Surrogate-model predictions

Ti(10-10) (P63/mmc) on a NaCl(110) (Fm-3m) substrate | ML-predicted r2SCAN+rVV10 (remark: this method failed a lab check: work of separation) | ideal work of separation: 0.74 J/m2
LaCuO3(10-14) (R-3c) on a CaWO4(001) (I41/a) substrate | ML-predicted r2SCAN+rVV10 (remark: this method failed a lab check: work of separation) | ideal work of separation: 0.79 J/m2
Pt(001) on Ta-ended TaB2(0001) (aluminium diboride structure) | ML-predicted r2SCAN+rVV10 (remark: this method has passed no lab check, and failed one on pairs that react) | ideal work of separation: 6.79 J/m2
NbTe4(110) (P4/mcc) on a Sc2Se3(001) (Fddd) substrate | ML-predicted r2SCAN+rVV10 (remark: this method failed a lab check: work of separation) | ideal work of separation: 0.28 J/m2
HfB2(11-20) (P6/mmm) on a Ge(100) (Fd-3m) substrate | ML-predicted r2SCAN+rVV10 (remark: this method failed a lab check: work of separation) | ideal work of separation: 2.6 J/m2
Cr3C2(001) (Pnma) on a MgGeP2(110) (I-42d) substrate | ML-predicted r2SCAN+rVV10 (remark: this method failed a lab check: work of separation) | ideal work of separation: 2.93 J/m2
TbMg(111) (Pm-3m) on a LaAlO3(110) (Pm-3m) substrate | ML-predicted r2SCAN+rVV10 (remark: this method failed a lab check: work of separation) | ideal work of separation: 1.66 J/m2
Co2Si(100) (Pnma) on a LiPd(0001) (P-6m2) substrate | ML-predicted r2SCAN+rVV10 | ideal work of separation: 3.14 J/m2
Ni(111) (Fm-3m) on a MnPd(110) (P4/mmm) substrate | ML-predicted r2SCAN+rVV10 | ideal work of separation: 3.73 J/m2
SrCl2(110) (Fm-3m) on a Ca3SnO(110) (Pm-3m) substrate | ML-predicted r2SCAN+rVV10 | ideal work of separation: 0.91 J/m2
PbS(110) (Fm-3m) on a LaOF(100) (P4/nmm) substrate | ML-predicted r2SCAN+rVV10 | ideal work of separation: 0.88 J/m2
Pmmn RuB2(100) on Fm-3m Co2MnSi(211) | ML-predicted r2SCAN+rVV10 | ideal work of separation: 4.09 J/m2
TiAl3(101) (I4/mmm) on a Nb3Si2(100) (P4/mbm) substrate | ML-predicted r2SCAN+rVV10 | ideal work of separation: 3.84 J/m2
YPt2(100) (Fd-3m) on an Al4C3(0001) (R-3m) substrate | ML-predicted r2SCAN+rVV10 (remark: this method failed a lab check: work of separation) | ideal work of separation: 1.71 J/m2
V3B2(100) (P4/mbm) on a LuMg(100) (Pm-3m) substrate | ML-predicted r2SCAN+rVV10 | ideal work of separation: 3.67 J/m2
Pnma Ir2Si(100) on P4/mmm MnIr(112) | ML-predicted r2SCAN+rVV10 | ideal work of separation: 4.67 J/m2
I4/mmm Ba2ZnN2(001) on F-43m AlP(110) | ML-predicted r2SCAN+rVV10 | ideal work of separation: 0.86 J/m2
CdF2(111) (Fm-3m) on a SnSe2(0001) (P-3m1) substrate | ML-predicted r2SCAN+rVV10 | ideal work of separation: 0.37 J/m2
TaNi2(001) (I4/mmm) on a CaO(100) (Fm-3m) substrate | ML-predicted r2SCAN+rVV10 (remark: this method failed a lab check: work of separation) | ideal work of separation: 1.01 J/m2
Pm-3m NiAl(110) on Fm-3m SrCl2(110) | ML-predicted r2SCAN+rVV10 (remark: this method failed a lab check: work of separation) | ideal work of separation: 0.38 J/m2
Pt3Sn(111)/LaInO3(010) | ML-predicted r2SCAN+rVV10 (remark: this method failed a lab check: a work of adhesion's change between two substrates) | ideal work of separation: 1.95 J/m2
Bi(0001) on MoO2(100) (tugarinovite structure) | ML-predicted r2SCAN+rVV10 (remark: this method has passed no lab check, and failed one on pairs that react) | ideal work of separation: 0.57 J/m2
Fm-3m PbS(110) on P63/mmc MoSe2(0001) | ML-predicted r2SCAN+rVV10 | ideal work of separation: 0.41 J/m2
LaSeF(0001) (P63/mmc) on an Al4C3(0001) (R-3m) substrate | ML-predicted r2SCAN+rVV10 | ideal work of separation: 0.86 J/m2